Machine-learning estimates, not calculations

With surrogate r²SCAN+rVV10, we obtain for a hexagonal ZrB2(11-20)/hexagonal Nb3S4(11-20) stack a work of separation of 2 J/m².
Calculations on Re(0001) on NiGe(011) (MnP structure) with surrogate r²SCAN+rVV10 (remark: this method has passed no lab check, and failed one on pairs that react) yield a work of separation of 2.9 J/m².
Calculations on a hexagonal AuSn(0001)/rhombohedral BiI3(0001) stack with surrogate r²SCAN+rVV10 (remark: this method failed a lab check: work of separation) yield a work of separation of 0.4 J/m².
With surrogate r²SCAN+rVV10, we obtain for an orthorhombic YGe3(001)/rhombohedral CrGeTe3(0001) stack (remark: this method failed a lab check: work of separation) a work of separation of 0.5 J/m².
Calculations on C2/m Pt3Si(11-1) on P4/nmm LaOF(001) with surrogate r²SCAN+rVV10 (remark: this method failed a lab check: work of separation) yield a work of separation of 0.9 J/m².
Calculations on P63/mmc Dy(10-10) on R-3m B6As(10-11) with surrogate r²SCAN+rVV10 (remark: this method failed a lab check: work of separation) yield a work of separation of 3.9 J/m².
Calculations on a tetragonal TiAl3(101)/rock-salt ThP(100) stack with surrogate r²SCAN+rVV10 yield a work of separation of 1.8 J/m².
Calculations on a rhombohedral Sr2NBr(10-11)/rhombohedral KLaO2(10-14) stack with surrogate r²SCAN+rVV10 yield a work of separation of 0.4 J/m².
With surrogate r²SCAN+rVV10, we obtain for an orthorhombic CaZrO3(100)/tetragonal CuBSe2(101) stack a work of separation of 1.1 J/m².
Calculations on a tetragonal NbP(001)/monoclinic TaS3(10-2) stack with surrogate r²SCAN+rVV10 yield a work of separation of 2.8 J/m².
With surrogate r²SCAN+rVV10, we obtain for a rhombohedral Ni3S2(10-11)/tetragonal TiAl(001) stack a work of separation of 4.1 J/m².
Calculations on an orthorhombic Cr3C2(101)/tetragonal ZnGeAs2(101) stack with surrogate r²SCAN+rVV10 (remark: this method failed a lab check: work of separation) yield a work of separation of 2.3 J/m².
Calculations on a cubic ScPt(110)/cubic Pd16S7(110) stack with surrogate r²SCAN+rVV10 yield a work of separation of 3.2 J/m².
Calculations on a Cu3Au(111)/ScB2(10−11) (aluminium diboride structure) stack with surrogate r²SCAN+rVV10 (remark: this method has passed no lab check, and failed one on pairs that react) yield a work of separation of 2.9 J/m².
Calculations on a cubic TmAu(110)/orthorhombic Nb3B4(101) stack with surrogate r²SCAN+rVV10 yield a work of separation of 3.2 J/m².
With surrogate r²SCAN+rVV10, we obtain for a Nb(110)/RhSi(001) (FeSi structure) stack (remark: this method has passed no lab check, and failed one on pairs that react) a work of separation of 3.9 J/m².
Calculations on an orthorhombic ThS2(001)/rhombohedral Bi2Te3(0001) stack with surrogate r²SCAN+rVV10 yield a work of separation of 0.5 J/m².
Calculations on a TiSi2(001) (Cmcm)/rhombohedral Ni3C(10-14) stack with surrogate r²SCAN+rVV10 yield a work of separation of 4.1 J/m².
With surrogate r²SCAN+rVV10, we obtain for a cubic GaN(110)/cubic HfPdSn(110) stack a work of separation of 2.7 J/m².
Calculations on a CsCl-type ThTe(111)/cubic ScAs(100) stack with surrogate r²SCAN+rVV10 yield a work of separation of 1.5 J/m².
With surrogate r²SCAN+rVV10, we obtain for a MoSi2-type TaNi2(001)/hexagonal Nb5N6(0001) stack a work of separation of 2.4 J/m².
Calculations on a L12 VRh3(111)/orthorhombic FeSe2(010) stack with surrogate r²SCAN+rVV10 (remark: this method failed a lab check: work of separation) yield a work of separation of 2.5 J/m².
Calculations on a Ni(111)/Si-ended CoSi(111) (FeSi structure) stack with surrogate r²SCAN+rVV10 (remark: this method has passed no lab check, and failed one on pairs that react) yield a work of separation of 4.2 J/m².
With surrogate r²SCAN+rVV10, we obtain for an orthorhombic CaAg(010)/tetragonal Mo2B(211) stack a work of separation of 2.1 J/m².
Calculations on P4/mmm TiAl(101) on Fd-3m LiGa(111) with surrogate r²SCAN+rVV10 yield a work of separation of 1.8 J/m².
Calculations on a hexagonal MoC(11-20)/NaTl-type LiGa(111) stack with surrogate r²SCAN+rVV10 yield a work of separation of 2.2 J/m².
Calculations on a CsCl-type TmTl(100)/cubic YPd3(100) stack with surrogate r²SCAN+rVV10 yield a work of separation of 3.7 J/m².
With surrogate r²SCAN+rVV10, we obtain for a chalcopyrite CuAlTe2(110)/cubic Th3P4(110) stack a work of separation of 1.2 J/m².
With surrogate r²SCAN+rVV10, we obtain for a zinc-blende ZnTe(110)/hexagonal K3Bi(0001) stack a work of separation of 0.3 J/m².
With surrogate r²SCAN+rVV10, we obtain for a fcc Co(110)/tetragonal TiAl3(112) stack a work of separation of 4.3 J/m².
Calculations on I4/mmm MoSi2(110) on Fm-3m K2O(111) with surrogate r²SCAN+rVV10 (remark: this method failed a lab check: work of separation) yield a work of separation of 0.7 J/m².
Calculations on a fcc Pd(110)/C15 ZrW2(110) stack with surrogate r²SCAN+rVV10 yield a work of separation of 6 J/m².